Crystal & Method & Valence band step from Zr3GeO8 to NaMgF3 [eV] \\
\hline
Pnma NaMgF3(001) on I-42m Zr3GeO8(001) & ML-r2SCAN+rVV10 with HSE06 band edges & -2.58 \\